| Formula | Space group | System | Functional | Remark | Result |
|---|---|---|---|---|---|
| HfTeS homobilayer | - | - | ML-r2SCAN+rVV10 | this method failed a lab check | work of adhesion (Wad) 0.278 J/m2 |
| RuSb4 | C2/m | - | ML-r2SCAN | - | compression modulus 84 GPa |
| Lu5TiOs6 | No. 38 | - | ML-r2SCAN | - | rigidity modulus 67 GPa |
| BaHgTl | C2/m | - | ML-r2SCAN+rVV10 | - | compression modulus 32.2 GPa |
| ZnIn5O8 | No. 216 | - | ML-r2SCAN | - | electrical resistivity at 300 K 47 micro-ohm cm |
| NiSi2 (110)/single-layer WSSe (S side down) junction | - | - | ML-r2SCAN+rVV10 | - | Wad (unrelaxed) 0.36 J/m2 |
| Ca3Ga2N4 | No. 142 | neutral nitrogen vacancy, N-rich | ML-r2SCAN | - | formation energy E_f 2.60 eV |
| Ni2SiO4 spinel | - | at 300 K | ML-r2SCAN+U | - | isotopically pure lattice thermal conductivity 32.2 W/mK |
| cubic La2Zr2O7 (110)/monoclinic HfO2 (10-1) heterostructure | - | - | ML-r2SCAN+rVV10 with HSE06 band edges | - | Ev(La2Zr2O7) - Ev(HfO2) -0.30 eV |
| Y2Ge2O7 | No. 12 | oxygen self-interstitial | ML-r2SCAN with HSE06 band edges | further charges may be stable | ε(+/0) − Ev 1.46 eV |
| Na2CaPuO4(001) | No. 10 | - | ML-r2SCAN | - | specific surface energy 0.75 J/m2 |
| Li3PSe4(110) | No. 31 | from the bulk band edges | ML-HSE06 | - | IP 6.11 eV |